Approximate values: calculated results with some random noise added.

At the approximate r2SCAN level, the upper bound on the 3D migration barrier for vacancy-assisted diffusion of substitutional phosphorus on silicon sites in NiSi (Pnma, orthorhombic) is about 2.06 eV.
Next is C_As at the In0.25Ga0.75As/GaAs(001) interface (1.56×10¹⁴ per cm²), where approximate r2SCAN puts the E_seg (relative to bulk In0.25Ga0.75As) at 0.05 eV.
Modelling interstitial hydrogen adjacent to arsenic on the boron site (H_i–As_B) in c-BAs with approximate HSE06, one finds that the donor level (+/0) above E_v is about 1.35 eV.
With the approximate HSE06 functional, the E_bind for neutral defects (energy cost of separating the pair) for a vacancy of C next to interstitial H in C (Fd-3m) works out to about 5.47 eV.
The short answer is that the approximate r2SCAN double acceptor level (-/2-) above E_v for boron on the nitrogen site (B_N) in h-BN (P63/mmc) is about 3.95 eV.
The metastable double donor level (2+/+) below E_c that approximate HSE06 assigns to phosphorus replacing silicon adjacent to phosphorus replacing carbon (P_Si–P_C) in 4H-SiC is about 1.2 eV.
The conduction band step from Al0.875Ga0.125As to Al0.375Ga0.625As obtained with approximate HSE06 + spin-orbit coupling for the Al0.875Ga0.125As–Al0.375Ga0.625As heterointerface on GaAs(001) is about 0.3 eV.
The approximate r2SCAN value of the lowest site segregation energy ΔE_seg for the Co host with Zr solute at T = 450 K is about -2.05 eV.
Next is sulfur replacing oxygen adjacent to germanium replacing silicon (S_O–Ge_Si) in quartz (SiO2) (P3221), where approximate PBE0 puts the E_bind for (Ge_Si–S_O)⁻ from Ge_Si⁻ + S_O⁰ (energy cost of separating the pair) at about 1.04 eV.
For 1L-WSTe/1L-WSSe (remark: this method failed a lab check: barrier for holes), the valence band step from WSTe to WSSe expected from approximate r2SCAN+rVV10 with HSE06 band edges is -0.05 eV.
Entry for vacancy-assisted diffusion of substitutional rhenium on iridium sites in Ir (Fm-3m, fcc): approximate r2SCAN diffusion activation energy Q = 4.88 eV.
Modelling 1L-WSTe/1L-WS2 (remark: this method failed a lab check: barrier for holes) with approximate r2SCAN+rVV10 with HSE06 band edges, one finds that the valence band step from WSTe to WS2 is -1.15 eV.
The conduction band step from ZrNCl to MoTe2 for 1L-MoTe2/1L-ZrNCl, according to approximate r2SCAN+rVV10 with HSE06 band edges, is 0.49 eV.
The table lists the approximate r2SCAN+rVV10 with HSE06 band edges valence band step from AlOCl to InOBr for 1L-AlOCl/1L-InOBr (remark: this method failed a lab check: barrier for holes) as 0.97 eV.
The approximate r2SCAN number for the unrelaxed W_ad of W3Os in contact with amorphous SiO2 (remark: a learned potential made the glass) is 0.9 J m⁻².
